Machine-learning estimates, not calculations

{"compound": "4H-SiC", "system": "gold dopant on a carbon site adjacent to a vanadium dopant on a silicon site", "method": "ML-predicted DFT-HSE06", "binding energy (positive if they attract) (Au_C(+1) + vanadium_Si(+1) → Au_C–vanadium_Si(+2)) [eV]": 0.86}
{"compound": "zinc-blende GaP", "space_group": "F-43m", "system": "nearest-neighbor pair of In substituting for Ga and In replacing a Ga atom", "method": "ML-estimated HSE06", "binding energy (positive if they attract) (Fermi level at mid-gap) [eV]": 0}
{"compound": "zinc-blende CdTe", "system": "Cl_Te substitution next to tantalum in place of one cadmium atom", "method": "ML-HSE06", "charge-conserving binding energy for Cl_Te(+1) + Ta_Cd(+1) + e⁻ → Cl_Te–Ta_Cd(+1) [eV]": -0.11}
{"compound": "silicon", "system": "B on Si's site next to interstitial Cl", "method": "surrogate HSE06", "fixed-charge binding energy for B_Si(-1) + Cl_i(+1) → B_Si–Cl_i(0) [eV]": 0.77}
{"compound": "rutile SnO2", "system": "1NN complex of one Nb atom in place of a host Sn atom with a single S atom replacing O", "method": "ML-estimated HSE06", "binding energy (positive if they attract) (Nb_Sn(+1) + S_O(+6) → Nb_Sn–S_O(+7)) [eV]": -0.91}
{"compound": "HfZrO4", "space_group": "Pc", "system": "Lu_Zr substitutional defect as a nearest neighbour of one Y atom in place of a host Zr atom, an ordered alloy", "method": "estimated HSE06", "binding energy of the -2 complex [eV]": -0.17}
{"compound": "bixbyite In2O3", "system": "Br on the O sublattice adjacent to S occupying one O site", "method": "estimated HSE06", "reaction energy gain for Br_O(+1) + S_O(+4) → Br_O–S_O(+5) [eV]": -0.78}
{"compound": "α-quartz SiO2", "system": "Nb_Si-Se_O pair", "method": "surrogate HSE06", "fixed-charge binding energy for Nb_Si(+1) + Se_O(0) → Nb_Si–Se_O(+1) [eV]": 0.6}
{"compound": "wurtzite GaN", "system": "As on N's site next to K on Ga's site", "method": "estimated HSE06", "complex binding energy for total charge +1 [eV]": 1.52}
{"compound": "anatase TiO2", "space_group": "I41/amd", "system": "Ge on Ti's site next to a vacancy of Ti", "method": "ML-estimated HSE06", "E_B (neutral) [eV]": 0.33}
{"compound": "cubic BN", "system": "Ta in place of one B atom paired with substitutional Zr on the B sublattice", "method": "surrogate HSE06", "binding energy (attraction positive) for Ta_B(-1) + Zr_B(-1) → Ta_B–Zr_B(-2) [eV]": 1.81}
{"compound": "zircon (ZrSiO4)", "system": "Ta-on-Zr substitution directly beside La substituting for Si", "method": "estimated HSE06", "energy released by the reaction La_Si(+1) + Ta_Zr(+1) → La_Si–Ta_Zr(+2) [eV]": 0.25}
{"compound": "monoclinic HfO2", "space_group": "P21/c", "system": "substitutional Sn on the Hf site paired with interstitial N at nearest-neighbour distance", "method": "ML-predicted HSE06", "fixed-charge binding energy (q = -3) [eV]": 0.41}
{"compound": "wurtzite AlN", "space_group": "P63mc", "system": "nearest-neighbor pair of Cl replacing a N atom and B on the Al site", "method": "ML-HSE06", "pair binding energy (B_Al(0) + Cl_N(0) → B_Al–Cl_N(0)) [eV]": 1.57}
{"compound": "zinc-blende BAs", "system": "B vacancy as a nearest neighbour of Sc on the B sublattice", "method": "ML-HSE06", "binding energy for E_F pinned at the conduction band's bottom [eV]": 0.75}
{"compound": "α-Al2O3", "space_group": "R-3c", "system": "Li on Al's site next to interstitial Ni", "method": "ML-estimated HSE06", "binding energy of the neutral pair [eV]": 7.27}